Estimated by a model fitted to DFT

Within ML-r2SCAN+rVV10, I41md TaAs(101) on Pnma ThSe2(100) (remark: this method failed a lab check: work of separation) is found to have an interface separation energy of 1.5 J/m².

CuZn(110) in contact with TiSi-ended Ti5Si3(10−11) was studied in ML-r2SCAN+rVV10 (remark: this method has passed no lab check, and failed one on pairs that react), where its work of interfacial separation per unit area equals 2.9 J/m².

Within ML-r2SCAN+rVV10, DyH2(110) deposited on TiO2(101) (I4_1/amd) (remark: this method failed a lab check: work of separation) is found to have an interface separation energy of 2 J/m².

Within ML-r2SCAN+rVV10, YPt2(111) deposited on Ti(0001) is found to have an interface separation energy of 4.8 J/m².

Within ML-r2SCAN+rVV10, TmIn3(100) deposited on HoAs(100) is found to have an interface separation energy of 1.3 J/m².

Ta(100) deposited on LaBi(100) was studied in ML-r2SCAN+rVV10, where its interface separation energy equals 2.3 J/m².

Within ML-r2SCAN+rVV10, Im-3m Na(111) on Pm-3n Nb3Ge(110) is found to have an interface separation energy of 1.4 J/m².

Au(100) deposited on Nb3Sn(110) was studied in ML-r2SCAN+rVV10, where its interface separation energy equals 4.1 J/m².

Pt(001) in contact with CdF2(111) was studied in ML-r2SCAN+rVV10 (remark: this method failed a lab check: a work of adhesion's change between two substrates), where its work of interfacial separation per unit area equals 0.7 J/m².

Within ML-r2SCAN+rVV10, Mo3B2(110) deposited on Ti3InN(100) is found to have an interface separation energy of 4.7 J/m².

Within ML-r2SCAN+rVV10, MoC(10-10) deposited on MnTe(0001) (remark: this method failed a lab check: work of separation) is found to have an interface separation energy of 1.1 J/m².

Within ML-r2SCAN+rVV10, RuO2(100) deposited on CaMg2Sb2(0001) (remark: this method failed a lab check: work of separation) is found to have an interface separation energy of 1.7 J/m².

Dy(10-10) deposited on HfW2(100) was studied in ML-r2SCAN+rVV10, where its interface separation energy equals 3.9 J/m².

Within ML-r2SCAN+rVV10, Ni(111) deposited on TeO2(100) (remark: this method failed a lab check: work of separation) is found to have an interface separation energy of 1 J/m².

Within ML-r2SCAN+rVV10, Fm-3m PtSn2(111) on Im-3m W(100) is found to have an interface separation energy of 2.9 J/m².

Within ML-r2SCAN+rVV10, CuS2(110) deposited on cubic CdS(110) (remark: this method failed a lab check: work of separation) is found to have an interface separation energy of 0.9 J/m².

Within ML-r2SCAN+rVV10, Fd-3m ZrW2(110) on Im-3m Cr(111) is found to have an interface separation energy of 4.7 J/m².

Pnnm Bi2O2S(110) on R-3m KPrO2(0001) was studied in ML-r2SCAN+rVV10, where its interface separation energy equals 0.8 J/m².

CuAu3(110) deposited on B13C2(01-12) was studied in ML-r2SCAN+rVV10, where its interface separation energy equals 2.9 J/m².

Within ML-r2SCAN+rVV10, Pbam Y4C5(100) on Pm-3m Fe4N(100) is found to have an interface separation energy of 2.3 J/m².

Within ML-r2SCAN+rVV10, PdSi(101) deposited on Sr2Si(001) (remark: this method failed a lab check: work of separation) is found to have an interface separation energy of 1.7 J/m².

ScAlCO(10-11) deposited on MgGeO3(110) was studied in ML-r2SCAN+rVV10, where its interface separation energy equals 1.4 J/m².

Within ML-r2SCAN+rVV10, R-3c InF3(01-12) on Immm CsS(011) is found to have an interface separation energy of 0.5 J/m².

R-3c LaAlO3(11-20) on Pm-3m K3AuO(110) was studied in ML-r2SCAN+rVV10, where its interface separation energy equals 0.6 J/m².

Within ML-r2SCAN+rVV10, TiS3(001) deposited on LaBO3(101) is found to have an interface separation energy of 0.4 J/m².

Within ML-r2SCAN+rVV10, P63/mmc CrSb(0001) on P4/mmm TiAl(101) is found to have an interface separation energy of 2.3 J/m².

Within ML-r2SCAN+rVV10, Pm-3m SrHg(111) on Im-3m Fe(110) is found to have an interface separation energy of 2.2 J/m².

V(110) in contact with Y2SiO5(001) was studied in ML-r2SCAN+rVV10 (remark: this method failed a lab check: a work of adhesion's change between two substrates), where its work of interfacial separation per unit area equals 1.5 J/m².

P63/mmc MnBi(10-10) on Pm-3m NiAl(110) was studied in ML-r2SCAN+rVV10, where its interface separation energy equals 1.4 J/m².

Within ML-r2SCAN+rVV10, P63/mmc Ti3AlC2(0001) on Fm-3m TaC(100) is found to have an interface separation energy of 3.8 J/m².

Nb2B3(111) deposited on MoSi2(001) was studied in ML-r2SCAN+rVV10, where its interface separation energy equals 3.4 J/m².

Within ML-r2SCAN+rVV10, F-43m TiNiSn(110) on F-43m CdSe(110) is found to have an interface separation energy of 1.9 J/m².